iridium (Ir) [Fm-3m], isolated Ga impurity by ML-r2SCAN meta-GGA => enthalpy of solution from the pure element -0.5 eV
Ag20Ga3In3Nb4 [P4/m], (100) slab by an ML model of the study of adsorption in HSE06+D4 (starting from r²SCAN's structures) => energy of adsorption of sulfur from D4-corrected HSE06 -1.9 eV
In0.625Ga0.375As/In0.625Al0.25Ga0.125As0.25P0.75 on Al0.6875Ga0.3125As(001) by ML-HSE06+SOC (remark: this method failed a lab check) => ΔE_v (In0.625Ga0.375As relative to In0.625Al0.25Ga0.125As0.25P0.75) 0.6 eV
orthorhombic Co2Si(101)/hexagonal GaN(11-20) by ML-r²SCAN+rVV10 with HSE06 band edges (remark: this method failed a lab check) => barrier height Φ_Bn 1.1 eV
InAl2As3 [Cc], Nd on In's site by ML-HSE06 hybrid DFT (remark: further charges may be stable; 4f levels left out) => (0/1+) charge transition level above the VBM 0.0 eV
CaMo2O9P2 [Pnma] by ML-r²SCAN+U => B_0 97 GPa
monolayer SnSe on Tl(0001) by ML-r²SCAN+rVV10 => unrelaxed work of separation W_sep 0.5 J/m2
tetragonal CuInSe2(110) covered by orthorhombic Bi2TeO5(100) by ML-r²SCAN+rVV10 (remark: this method failed a lab check) => ideal work of separation 0.4 J/m2
CsZn4B3O9 [I-4m2] by ML-r²SCAN+U => predicted E_g 3.4 eV
Os3RuK2O12 [C2] by ML-r2SCAN meta-GGA => B_0 110 GPa
cobalt-niobium-aluminum-silicon metallic glass (62 at.% Co, 21 at.% Nb, 4 at.% Al and 13 at.% Si) by ML-r2SCAN meta-GGA (remark: a learned potential made the glass) => formation energy E_f -0.1 eV per atom
Nb2CoIrAl2 [Pm] by ML-r2SCAN meta-GGA => hole effective mass m_p* 1.0 m0
Ta2AcRbO7 [P4/mmm] by ML-DD-r²SCANH with spin-orbit coupling => predicted E_g 4.8 eV
Fe4YLa3O12 [Pm] by ML-r²SCAN+U (remark: without LO-TO splitting) => maximum zone-center phonon frequency (no LO-TO splitting) 661 cm^-1
Ir2Si [I4/mcm], Ir migration by the vacancy mechanism, path: the easiest by ML-r²SCAN on a learned potential's paths => E_mig 2.5 eV
MgBaSe2 [Pnma], (001) slab, from the bulk band edges by ML-HSE06 hybrid DFT => valence band maximum below the vacuum level 5.9 eV
Zn2Nb3B4 [P-3m1], (0001) slab by ML-r2SCAN meta-GGA => vacuum work function 4.6 eV
RbKNaGaF6 [P21] by ML-r2SCAN meta-GGA => B_0 43 GPa
monolayer BiOBr on Pd(111) by ML-r²SCAN+rVV10 with HSE06 band edges (remark: this method failed a lab check) => barrier height Φ_Bn -0.2 eV
ZrO2 [Pbca], Al on Zr's site by ML-r²SCAN with HSE06 band edges (remark: further charges may be stable) => (1-/0) charge transition level above the VBM 1.1 eV
crystalline PtC electrode on a-HfO2, interfacial oxygen 2 nm⁻² by ML-r2SCAN meta-GGA (remark: a learned potential made the glass; this method failed a lab check) => effective workfunction Φ_eff 4.9 eV
cubic MgCu2(110) covered by rhombohedral Ni3S2(10-11) by ML-r²SCAN+rVV10 (remark: this method failed a lab check) => ideal work of separation 2.1 J/m2
a-Si35.9Zr4O20.4N39.6 by ML-r²SCAN+rVV10 (remark: a learned potential made the glass) => formation energy E_f -1.7 eV per atom
In0.6875Al0.3125As0.75Sb0.25/In0.1875Al0.8125Sb on GaSb(001) by ML-HSE06+SOC (remark: this method failed a lab check) => ΔE_v (In0.6875Al0.3125As0.75Sb0.25 relative to In0.1875Al0.8125Sb) -0.2 eV
VSi2/ZnTe(001) Schottky contact by ML-r2SCAN meta-GGA => interfacial energy 1.7 J/m2
V3Nb6O11 [Cm] by ML-r²SCAN+U and HSE06 => high-frequency relative permittivity 9
Be8TiGe7As16 [I-4], (110) slab by ML-r2SCAN meta-GGA => surface formation energy 0.9 J/m2
USn2BiO8 [Cmmm] by ML-r2SCAN meta-GGA => average electron effective mass 1.9 m0
amorphous tantalum-nitrogen (58 at.% Ta and 42 at.% N, ρ = 2.652 g/cm³) by ML-r2SCAN meta-GGA (remark: a learned potential made the glass) => dielectric constant κ (static) 17
TaNi3/AlSb(001) Schottky contact by ML-r²SCAN with HSE06 band edges (remark: this method failed a lab check) => barrier height Φ_Bn 1.0 eV
NbLa2RbO6 [C2/m] by ML-r2SCAN meta-GGA => modulus of rigidity (G) 41 GPa
YK2Br4Cl2 [C2/m] by ML-HSE06 hybrid DFT => predicted E_g 0.9 eV